Note: every value here is a machine-learned estimate of the named method's result; none was calculated or measured. Some random noise has been added.

In the surrogate HSE06 description of In occupying one Ge site and Li occupying one Ge site side by side in germanium, the binding energy (energy released when two neutral defects form a neutral pair) is 0.9 eV.
The pair binding energy (energy of the isolated neutral defects minus that of the neutral pair) obtained with surrogate HSE06 for C occupying one Ge site in the first coordination shell of an extra H atom between lattice sites in Ge is about 1.20 eV.
Going by surrogate HSE06, the defect-pair binding energy (all species neutral, positive for attraction) for an extra Pd atom between lattice sites and H at an interstitial site in adjacent positions in the germanium lattice should be 0.9 eV.
Turning to a complex of one vacancy and two As and two C on adjoining lattice sites in silicon, the surrogate HSE06 total association energy (energy released when the vacancy and all dopants come together, all species neutral) amounts to about 4.6 eV.
Modelling the NiAl(110)-on-K-ended KMgF3(001) (cubic perovskite structure) interface carrying a sheet density of 2.1e14 C atoms per cm² (remark: this method failed a lab check: a work of adhesion's change between two substrates) with surrogate r2SCAN+rVV10, one finds that the work of separation is 0.4 J/m².
The surrogate HSE06 vacancy-dopant cluster binding energy (amount by which the neutral cluster lies below all its isolated neutral parts) for a vacancy decorated with two C and two Ga on adjacent substitutional sites in silicon is 3.5 eV.
Density functional theory with surrogate r2SCAN puts the interface segregation energy for Zr2Si (relaxed from COD 2310931) on Ge(111) with the F interstitial at the interface (remark: an idealized interface) at about -2.4 eV.
[surrogate HSE06] The pairing energy (isolated neutral defects minus neutral pair, positive if bound) for Ge containing the S interstitial and vanadium occupying one Ge site as nearest neighbours is about 1.4 eV.
In this work, the pairwise binding energy for Ni substituting for W paired with La occupying one W site at nearest-neighbour distance in monolayer WSe2 (remark: all defects neutral) at the surrogate HSE06 level is about 0.7 eV.
Density functional theory with surrogate r2SCAN puts the dopant segregation energy for an extra Hf atom between lattice sites at the interface between HfGe2 and Si(110) (remark: an idealized interface) at -2.3 eV.
The surrogate HSE06 functional places the interstitial trapping energy for an interstitial O atom added to a dopant-vacancy complex of composition SiV in Ge (Fd-3m) (remark: all defects neutral) at 2.7 eV.
Q: What is the surrogate r2SCAN+rVV10 relaxed work of separation (cost per unit area of detaching the film, with the impurity on the more favourable face) for Ti-ended Ti2AlN(0001) (211 MAX structure) coated with Mg(0001), with Cl impurities at 9.1e14 cm⁻² at the boundary (remark: this method has passed no lab check, and failed one on pairs that react)? A: 0.6 J/m².
Surrogate r2SCAN+rVV10 relaxed separation energy per unit area for a film of Fe(110) on delafossite-type PdCoO2(01-12) with Cl at 7.0 atoms per nm² at the interface (remark: this method has passed no lab check, and failed one on pairs that react): 0.3 J/m2.
We consider a single Nb interstitial immediately neighbouring substitutional Mn on the Ge site in Ge (remark: all defects neutral), for which the surrogate HSE06 pairwise binding energy is 3.0 eV.
For interstitial S located at the Si(001)/Pt boundary (remark: an idealized interface), the interfacial segregation energy (energy at the preferred interface site, taking the semiconductor interior as zero) expected from surrogate r2SCAN is -2.10 eV.
